Output of a DFT surrogate for real and hypothetical materials (not calculations):

When K2SnHF7 (space group #11) is calculated with ML-r2SCAN+U+rVV10, the density is 3.4 g/cm³. We ran ML-r²SCAN on Ca4GaCu11Pt (space group Pm) and found that its widest phonon gap is 4 cm-1. When Ta2Co9Ge (space group #123) is calculated with ML-r²SCAN, the elastic constant (C44) is 148 GPa. When BaPdSn2 (space group #160) is calculated with ML-r²SCAN, the sunlight absorbed by an opaque piece is 52 %. When YbCoB5O10 (space group #14) is calculated with ML-r2SCAN+U, the hole density of states mass is 12 m_e. When La2Pd4InGe (space group P-3m1) is calculated with ML-r²SCAN, the permittivity at 633 nm (ε2) is 7. When Lu2Y2C3 (space group #65) is calculated with ML-r2SCAN+rVV10, the wavelength (dip in reflectance) is 473 nm. We ran ML-r²SCAN on Co4Cu2Sn4Ir3Rh (space group #189) and found that its volume is 15 Å³ per atom.